These calculated values have been blurred a little, so none is exact.

The approximate DFT-HSE06 functional places the association energy (neutral pair from neutral constituents, energy released on pairing) for a P–Al defect pair (PSi–AlSi) in ZrSiO4 (I41/amd, tetragonal) at about 5.52 eV.
The predicted association energy (neutral pair from neutral constituents, energy released on pairing) for an Y–Si defect pair (YAl–SiAl) in α-Al2O3 (R-3c, rhombohedral), using approximate DFT-HSE06, is 0.6 eV.
The approximate DFT-HSE06 prediction for the association energy (neutral pair from neutral constituents, energy released on pairing) of a vacancy–Nb defect pair (VTi–NbTi) in anatase TiO2 (I41/amd, tetragonal) (remark: the host may rearrange around Nb_Ti–v_Ti(0); the host may rearrange around v_Ti(0)) is 2.2 eV.
The approximate DFT-HSE06 number for the association energy (neutral pair from neutral constituents, energy released on pairing) of a Sb–N defect pair (SbSn–NO) in rutile SnO2 is 1.17 eV.
Approximate DFT-HSE06 puts the association energy (neutral pair from neutral constituents, energy released on pairing) for Ga on Si's site next to Ge on Si's site in alpha-quartz SiO2 (P3221) at about -0.13 eV.
For an oxygen divacancy (VO–VO) in tetragonal SnO, the association energy (neutral pair from neutral constituents, energy released on pairing) at the approximate DFT-HSE06 level of theory is 0.92 eV.
Our approximate DFT-HSE06 estimate of the association energy (neutral pair from neutral constituents, energy released on pairing) for Ga on Si's site next to interstitial Cr in diamond cubic Si (Fd-3m) is 1.83 eV.
At the approximate DFT-HSE06 level, the association energy (neutral pair from neutral constituents, energy released on pairing) for a vacancy–Hf defect pair (VZn–HfIn) in InGaZnO4 (indium gallium zinc oxide) (P2/m, monoclinic, ordered mixed crystal) (remark: the host may rearrange around v_Zn(0)) is about 2.65 eV.
What does approximate DFT-HSE06 give for the association energy (neutral pair from neutral constituents, energy released on pairing) of Na on Ca's site next to a vacancy of F in CaF2 (Fm-3m)? about 7.73 eV.
According to approximate DFT-HSE06, the association energy (neutral pair from neutral constituents, energy released on pairing) for Mg on B's site next to S on N's site in BN (F-43m) equals about 5.52 eV.
Note that the approximate DFT-HSE06 association energy (neutral pair from neutral constituents, energy released on pairing) for a W–Si defect pair (WHf–SiHf) in HfZrO4 (hafnium zirconium oxide) (Pc, monoclinic, ordered mixed crystal) is about 0.0 eV.
Question: For Cl on O's site next to Ge on Zr's site in monoclinic ZrO2 (P21/c), what is the association energy (neutral pair from neutral constituents, energy released on pairing) in approximate DFT-HSE06? Answer: about 1.7 eV.
The approximate DFT-HSE06 value of the association energy (neutral pair from neutral constituents, energy released on pairing) for a Sc–O defect pair (ScGa–ON) in wurtzite GaN (P63mc, hexagonal) is about 0.43 eV.
Based on approximate DFT-HSE06, the association energy (neutral pair from neutral constituents, energy released on pairing) for a Sc–Ga defect pair (ScHf–GaHf) in HfZrO4 (hafnium zirconium oxide) (Pc, monoclinic, ordered mixed crystal) (remark: the host may rearrange around Ga_Hf–Sc_Hf(0)) is estimated at about 1.10 eV.
Using approximate DFT-HSE06, we find that the association energy (neutral pair from neutral constituents, energy released on pairing) for Zn on Ga's site next to a vacancy of Ga in InGaZnO4 (P2/m, an ordered alloy) (remark: the host may rearrange around Zn_Ga–v_Ga(0); the host may rearrange around v_Ga(0); v_Ga can rearrange into a lower defect) is about 1.49 eV.
The table lists the approximate DFT-HSE06 association energy (neutral pair from neutral constituents, energy released on pairing) for Ba on Hf's site next to Ba on Hf's site in monoclinic HfO2 (P21/c) (remark: the host may rearrange around Ba_Hf(0)) as about 1.86 eV.
For the association energy (neutral pair from neutral constituents, energy released on pairing) for a vacancy–Cl defect pair (VW–ClSe) in 2H-WSe2, the approximate DFT-HSE06 value is 2.04 eV.
The association energy (neutral pair from neutral constituents, energy released on pairing) for a vacancy–W defect pair (VIn–WIn) in cubic In2O3, according to approximate DFT-HSE06, is 5.04 eV.
